Estimates, from a fitted model

ML-estimated fundamental gap [eV]
Rb<sub>0.1</sub>Cs<sub>0.9</sub>EuBr<sub>3</sub> = 2.89
monoclinic SnV<sub>2</sub>O<sub>6</sub> (space group C2/c) = 1.14
EuCdPS<sub>4</sub> = 2.59
Lu<sub>2</sub>Nb<sub>2</sub>O<sub>7</sub>F<sub>2</sub> = 4.17
Al<sub>0.88</sub>Sb<sub>1.12</sub>Se<sub>0.15</sub> = 1.05
Cu2BaSn0.69Si0.31Se4 = 1.72
Sr<sub>0.5</sub>Ni<sub>1.5</sub>EuSbO<sub>6</sub> = 2.38
monoclinic CuTe<sub>5</sub>As<sub>3</sub> (space group P2<sub>1</sub>/c) = 0.58
Na<sub>3</sub>Sb<sub>7</sub>Se<sub>2</sub>S<sub>10</sub> = 1.68
Mn0.01ZnSe0.99O3 = 4.66
rhombohedral AlZnInS<sub>4</sub> (space group R3m) = 3.34
RbSrBr<sub>3</sub> = 6.26
orthorhombic Cs<sub>0.4</sub>K<sub>0.6</sub>Lu<sub>7</sub>Se<sub>11</sub> (space group Cmce) = 1.72
Li<sub>2</sub>Ti<sub>0.95</sub>Sn<sub>0.05</sub>TeO<sub>6</sub> = 3.54
CuSnAsSe = 0.77
CdIn<sub>2</sub>S<sub>5</sub>Ni = 1.45
triclinic PrH<sub>4</sub>Br<sub>3</sub>O<sub>11</sub> (space group P-1) = 4.77
Sn0.21Ge0.79Te = 0.54
NaInTeO = 1.94
CaNd2Sb2O7 = 3.16
Sr<sub>2</sub>La<sub>4</sub>MnCd<sub>2</sub>S<sub>12</sub> = 1.87
CaAgP<sub>0.9</sub>As<sub>0.1</sub> = 0.79
Mg<sub>0.6</sub>Mn<sub>0.4</sub>SiN<sub>2</sub> = 4.00
Li<sub>2</sub>NiSn<sub>3</sub>Se<sub>8</sub> = 0.90
triclinic Cs<sub>2</sub>TiN<sub>4</sub>O<sub>13</sub> (space group P-1) = 3.58
orthorhombic RbSmSnSe<sub>4</sub> (space group P2<sub>1</sub>2<sub>1</sub>2<sub>1</sub>) = 1.89
Al<sub>6</sub>SbAs<sub>5</sub> = 1.80
Bi2Se1.23S1.77 = 0.58
Zn<sub>0.8</sub>Mn<sub>0.2</sub>S = 3.47
Sb<sub>2</sub>Te<sub>0.8</sub>Se<sub>2.2</sub> = 0.48
PrNdS<sub>3</sub> = 2.19
Sn<sub>0.7</sub>Ge<sub>0.3</sub>Se = 0.92